Estimates for ideal, clean interfaces

Task: estimate the ML-predicted r2SCAN+rVV10 result for a cubic thorium monophosphide (100)/orthorhombic V3B4 (001) junction.
Answer: work of separation W_sep 3.49 J m-2

Q: What does ML-predicted r2SCAN+rVV10 give for an orthorhombic Cr3C (011)/cubic LuIr2 (100) junction?
A: The work of separation W_sep is 4.55 J m-2.

Task: estimate the ML-predicted r2SCAN+rVV10 result for B-terminated aluminium diboride-type scandium diboride (11−21) with an indium (101) overlayer (remark: this method has passed no lab check, and failed one on pairs that react).
Answer: work of separation W_sep 1.89 J m-2

Task: estimate the ML-predicted r2SCAN+rVV10 result for a monoclinic lutetium niobate (010)/tetragonal barium tungstate (101) junction.
Answer: work of separation W_sep 0.58 J m-2

Task: estimate the ML-predicted r2SCAN+rVV10 result for an orthorhombic dinickel silicide (001)/tetragonal Zr3Te (101) junction.
Answer: work of separation W_sep 3.36 J m-2

Q: What does ML-predicted r2SCAN+rVV10 give for Fm-3m Ni(100) on P-62m SrP(10-10) (remark: this method failed a lab check: work of separation)?
A: The work of separation W_sep is 2.69 J m-2.

Task: estimate the ML-predicted r2SCAN+rVV10 result for R3m NiS(02-21) on Fm-3m K2Te(110) (remark: this method failed a lab check: work of separation).
Answer: work of separation W_sep 0.62 J m-2

Task: estimate the ML-predicted r2SCAN+rVV10 result for a cubic sodium telluride (111)/trigonal neodymium oxide (0001) junction.
Answer: work of separation W_sep 0.42 J m-2

Q: What does ML-predicted r2SCAN+rVV10 give for a cubic palladium (100)/hexagonal YCu5 (10-10) junction?
A: The work of separation W_sep is 4.19 J m-2.

Task: estimate the ML-predicted r2SCAN+rVV10 result for a tetragonal NbPd3 (001)/cubic potassium magnesium fluoride (100) junction (remark: this method failed a lab check: work of separation).
Answer: work of separation W_sep 1.06 J m-2

Q: What does ML-predicted r2SCAN+rVV10 give for an orthorhombic platinum digermanide (110)/tetragonal Bi2OS2 (001) junction (remark: this method failed a lab check: work of separation)?
A: The work of separation W_sep is 0.42 J m-2.

Q: What does ML-predicted r2SCAN+rVV10 give for a cubic TiIr3 (111)/hexagonal SrIn2P2 (0001) junction (remark: this method failed a lab check: work of separation)?
A: The work of separation W_sep is 2.73 J m-2.

Q: What does ML-predicted r2SCAN+rVV10 give for Pnma La2TiO5(001) on I-42d CuInS2(110)?
A: The work of separation W_sep is 1.29 J m-2.

Task: estimate the ML-predicted r2SCAN+rVV10 result for Pm-3m Ti3AlC(111) on Fd-3m Mg2GeO4(111) (remark: this method failed a lab check: work of separation).
Answer: work of separation W_sep 3.75 J m-2

Q: What does ML-predicted r2SCAN+rVV10 give for R-3c Cr2O3(0001) on P-6m2 GaSe(0001)?
A: The work of separation W_sep is 0.41 J m-2.

Task: estimate the ML-predicted r2SCAN+rVV10 result for a trigonal lithium hexafluorozirconate (10-10)/rhombohedral lithium cobalt oxide (0001) junction.
Answer: work of separation W_sep 0.76 J m-2

Task: estimate the ML-predicted r2SCAN+rVV10 result for a hexagonal technetium (0001)/rhombohedral LaCuO3 (01-12) junction.
Answer: work of separation W_sep 4.82 J m-2

Q: What does ML-predicted r2SCAN+rVV10 give for a monoclinic CuAl (001)/cubic titanium nickel tin (110) junction (remark: this method failed a lab check: work of separation)?
A: The work of separation W_sep is 2.83 J m-2.

Q: What does ML-predicted r2SCAN+rVV10 give for a tetragonal tantalum phosphide (101)/cubic MgPd (111) junction?
A: The work of separation W_sep is 2.84 J m-2.

Task: estimate the ML-predicted r2SCAN+rVV10 result for Fm-3m Ag(111) on R-3c Ti2O3(0001).
Answer: work of separation W_sep 1.73 J m-2

Task: estimate the ML-predicted r2SCAN+rVV10 result for a tetragonal praseodymium oxyiodide (001)/orthorhombic silicon triboride (100) junction.
Answer: work of separation W_sep 0.43 J m-2

Q: What does ML-predicted r2SCAN+rVV10 give for Pm-3m SmRh(110) on P-3m1 Hf2N2S(01-11) (remark: this method failed a lab check: work of separation)?
A: The work of separation W_sep is 1.92 J m-2.

Q: What does ML-predicted r2SCAN+rVV10 give for P21/m Ta2Se3(10-1) on Cmcm ScGe2(010)?
A: The work of separation W_sep is 1.23 J m-2.

Q: What does ML-predicted r2SCAN+rVV10 give for R3m NiS(11-20) on Pm-3m Sc3InN(111)?
A: The work of separation W_sep is 3.58 J m-2.

Q: What does ML-predicted r2SCAN+rVV10 give for an orthorhombic zirconium disilicide (010)/hexagonal thulium (10-10) junction?
A: The work of separation W_sep is 3.57 J m-2.

Q: What does ML-predicted r2SCAN+rVV10 give for P-31m InSiTe3(0001) on P-3m1 Hf2N2S(0001)?
A: The work of separation W_sep is 0.36 J m-2.

Task: estimate the ML-predicted r2SCAN+rVV10 result for a cubic niobium (100)/tetragonal CZTS (100) junction (remark: this method failed a lab check: work of separation).
Answer: work of separation W_sep 3.52 J m-2

Q: What does ML-predicted r2SCAN+rVV10 give for a hexagonal cadmium sulfide (0001)A/cubic gallium arsenide (111)B junction?
A: The work of separation W_sep is 1.48 J m-2.

Task: estimate the ML-predicted r2SCAN+rVV10 result for rhombohedral perovskite-type lanthanum aluminate (10−14) with a lead (001) overlayer (remark: this method failed a lab check: a work of adhesion's change between two substrates).
Answer: work of separation W_sep 0.49 J m-2

Task: estimate the ML-predicted r2SCAN+rVV10 result for P63/mmc V2AlC(0001) on Fd-3m YRh2(110).
Answer: work of separation W_sep 4.5 J m-2

Q: What does ML-predicted r2SCAN+rVV10 give for a cubic LaPt2 (110)/tetragonal niobium tetratelluride (110) junction?
A: The work of separation W_sep is 1.82 J m-2.

Q: What does ML-predicted r2SCAN+rVV10 give for a tetragonal diplatinum silicide (112)/tetragonal copper indium sulfide (110) junction (remark: this method failed a lab check: work of separation)?
A: The work of separation W_sep is 1.52 J m-2.